Estimates for ideal, clean interfaces

Crystal	Functional	Remark	Interfacial work of separation [J/m2]
cubic CsCl(110) grown on antifluorite K2Te(110)	estimated r2SCAN+rVV10	-	0.45
α-Ti3AlC2(0001) grown on L12 VIr3(100)	estimated r2SCAN+rVV10	-	6.34
tetragonal Pd4S(100) grown on D03 Fe3Al(110)	estimated r2SCAN+rVV10	-	4.06
orthorhombic Nb2B3(010) grown on rhombohedral Ba2PCl(10-14)	estimated r2SCAN+rVV10	this method failed a lab check: work of separation	1.45
P63/mmc ScTe(10-11) on P4/mmm TiAl(001)	estimated r2SCAN+rVV10	-	2.91
cubic GaAs(110) grown on marcasite-type OsSb2(110)	estimated r2SCAN+rVV10	-	0.68
hexagonal NbAu2(10-11) grown on tetragonal SnO2(100)	estimated r2SCAN+rVV10	this method failed a lab check: work of separation	2.34
KCl(110) covered by Li(110)	estimated r2SCAN+rVV10	this method failed a lab check: a work of adhesion's change between two substrates	0.43